Machine-learning estimates, not calculations

{"compound": "hexagonal Tm(0001)/tetragonal Ti₂N(111)", "method": "estimated r2SCAN+rVV10", "work of separation [J/m²]": 3.27}
{"compound": "Pm-3m Pd3Sn(110) on F-43m AlAs(110)", "method": "estimated r2SCAN+rVV10", "remark": "this method failed a lab check: work of separation", "work of separation [J/m²]": 2.05}
{"compound": "orthorhombic SnS(100)/chalcopyrite AgAlTe₂(110)", "method": "estimated r2SCAN+rVV10", "work of separation [J/m²]": 0.24}
{"compound": "orthorhombic perovskite SrRuO₃(100)/orthorhombic CaAg(001)", "method": "estimated r2SCAN+rVV10", "work of separation [J/m²]": 2.74}
{"compound": "CoAl(110) on an orthorhombic perovskite-structured YAlO₃(001) substrate", "method": "estimated r2SCAN+rVV10", "remark": "this method failed a lab check: a work of adhesion's change between two substrates", "work of separation [J/m²]": 1.51}
{"compound": "hexagonal Tc(0001)/orthorhombic perovskite YScO₃(110)", "method": "estimated r2SCAN+rVV10", "remark": "this method failed a lab check: work of separation", "work of separation [J/m²]": 1.6}
{"compound": "orthorhombic OsAs₂(010)/orthorhombic LaGaO₃(100)", "method": "estimated r2SCAN+rVV10", "work of separation [J/m²]": 1.45}
{"compound": "α-ZnAl₂S₄(110)/tetragonal MnF₂(110)", "method": "estimated r2SCAN+rVV10", "work of separation [J/m²]": 0.68}
{"compound": "P6/mmm AlB2(10-11) on P21/c SrBiO3(10-1)", "method": "estimated r2SCAN+rVV10", "remark": "this method failed a lab check: work of separation", "work of separation [J/m²]": 3.61}
{"compound": "tetragonal Nb₃Si(110)/hexagonal AgCoO₂(0001)", "method": "estimated r2SCAN+rVV10", "remark": "this method failed a lab check: work of separation", "work of separation [J/m²]": 2.77}
{"compound": "cubic Si(111)/cubic InSb(110)", "method": "estimated r2SCAN+rVV10", "work of separation [J/m²]": 1.72}
{"compound": "tetragonal TaP(101)/cubic NiAl(110)", "method": "estimated r2SCAN+rVV10", "work of separation [J/m²]": 2.84}